Estimated by a model fitted to DFT

Crystal; Symmetry; Case; Theory; Migration barrier [eV]
C; #227; diffusion of the As_C-V_C complex, diamond-cubic, net charge 0; surrogate HSE06; 8.55
Si2N2O; Cmc21; P migration by the interstitial mechanism, orthorhombic, charge +5; ML-predicted r2SCAN; 2.03
ZnS; #216; migration of the zirconium interstitial, zinc-blende, net charge +4; estimated HSE06; 1.8
InGaAs2; P-4m2; Li migration by the interstitial mechanism, ordered zinc-blende, charge +1; surrogate r2SCAN; 0.47
ZrO2; #14; diffusion of the Se_O-V_O complex, monoclinic, doubly negative; ML-predicted r2SCAN; 3.1
InP; #216; migration of the rhenium interstitial, zinc-blende, singly positive; ML-estimated r2SCAN; 1.19
BAs; F-43m; Ta migration by the interstitial mechanism, zinc-blende, charge 0; surrogate r2SCAN; 2.68
SnO2; #136; migration of the germanium interstitial, rutile, doubly positive; ML-r2SCAN; 1.05
InGaZnO4; #10; migration of the tantalum interstitial, ordered crystalline, triply positive; ML-r2SCAN; 1.1
LaAlO3; #167; migration of the nickel interstitial, rhombohedral, triply positive; ML-estimated r2SCAN; 2.64
ZnO; #186; migration of the iron interstitial, wurtzite, singly positive; ML-predicted HSE06; 0.47
BeO; #186; diffusion of the W_Be-V_Be complex, wurtzite, doubly positive; ML-estimated HSE06; 2.73
Ge; Fd-3m; Hf migration by the vacancy mechanism, diamond-cubic, on Ge's site, paired with a vacancy of Ge, charge -1; ML-estimated r2SCAN; 1.49
TiO2; #136; migration of the cobalt interstitial, rutile, singly positive; surrogate r2SCAN; 0.89
GaP; #216; migration of the nitrogen interstitial, zinc-blende, singly positive; ML-estimated HSE06; 1.54
ZnTe; #216; migration of the arsenic interstitial, zinc-blende, doubly positive; ML-predicted r2SCAN; 0.64
ZrN; #225; diffusion of the Ru_N-V_N complex, rock-salt; ML-estimated r2SCAN; 3.86
HfSiO4; I41/amd; Cd migration by the interstitial mechanism, zircon-type, charge +1; estimated r2SCAN; 0.09
HfZrO4; Pc; Au migration by the interstitial mechanism, ordered ferroelectric, charge +1; surrogate r2SCAN; 1.29
Sc2O3; #206; migration of the tungsten interstitial, bixbyite, doubly positive; ML-estimated r2SCAN; 2.31
Ga2O3; C2/m; Sr migration by the vacancy mechanism, β-phase, on Ga's site, paired with a vacancy of Ga, charge -4; ML-estimated r2SCAN; 2.37
SiC; F-43m; Cr migration by the vacancy mechanism, 3C, on C's site, paired with a vacancy of C, charge -2; surrogate r2SCAN; 4.88
La2O3; #164; diffusion of the Cd_La-V_La complex, hexagonal, net charge -4; surrogate r2SCAN; 1.46
GaAs; #216; migration of the hafnium interstitial, zinc-blende, net charge +4; ML-r2SCAN; 1.84
SiO2; P3221; Sr migration by the interstitial mechanism, α-quartz, charge +2; ML-r2SCAN; 0.38
Y2O3; #206; diffusion of the S_O-V_O complex, bixbyite, doubly positive; ML-estimated r2SCAN; 1.9
TiSi2; Fddd; Ni migration by the vacancy mechanism, C54, on Si's site, paired with a vacancy of Si; surrogate r2SCAN; 1.11
AlAs; #216; migration of the bromine interstitial, zinc-blende, singly positive; ML-estimated r2SCAN; 1.3
Y3Al5O12; #230; migration of the arsenic interstitial, garnet, triply positive; surrogate r2SCAN; 1.25
Cu2O; #224; migration of the boron interstitial, cuprite, triply positive; ML-predicted r2SCAN; 0.89
YOF; R-3m; Sn migration by the interstitial mechanism, rhombohedral, charge +2; ML-predicted HSE06; 1.82
ZrSiO4; #141; migration of the bromine interstitial, zircon-type, singly positive; estimated r2SCAN; 0.27